Estimates for ideal, clean interfaces

[ML-predicted r2SCAN+rVV10] R-3m PtCoO2(0001) on P63/mmc NiSb(10-10): work of interfacial separation = 3.8 J/m²
[ML-predicted r2SCAN+rVV10] Sr3Sn2O7(100) on top of Rb2Se3(010): work of interfacial separation = 0.46 J/m²
[ML-predicted r2SCAN+rVV10] I41/amd Sn(101) on I4/mmm ZrAl3(001): work of interfacial separation = 1.86 J/m²
[ML-predicted r2SCAN+rVV10] erbium oxyselenide (0001) on top of gadolinium vanadate (100): work of interfacial separation = 1 J/m²
[ML-predicted r2SCAN+rVV10] AlTi4N3(0001) on top of potassium(100): work of interfacial separation = 1.05 J/m²
[ML-predicted r2SCAN+rVV10] HgIn(11-20) on top of sodium(100): work of interfacial separation = 1.22 J/m²
[ML-predicted r2SCAN+rVV10] C2/m Nb6C5(11-1) on I4/mcm V5Si3(101): work of interfacial separation = 4.66 J/m²
[ML-predicted r2SCAN+rVV10] Pm-3m MgAu(110) on P63/mmc Er(10-11): work of interfacial separation = 2.34 J/m²
[ML-predicted r2SCAN+rVV10] Pt(001) on Ti-ended Ti2AlC(0001) (211 MAX structure) (remark: this method has passed no lab check, and failed one on pairs that react): work of separation (WoS) = 6.88 J/m²
[ML-predicted r2SCAN+rVV10] VFeSb(110) on top of potassium tantalate (110): work of interfacial separation = 1.86 J/m²
[ML-predicted r2SCAN+rVV10] SrMg2N2(10-11) on top of lead(II) oxide (100): work of interfacial separation = 0.43 J/m²
[ML-predicted r2SCAN+rVV10] β-W(110) on top of germanium(110) (remark: this method failed a lab check: work of separation): work of interfacial separation = 4 J/m²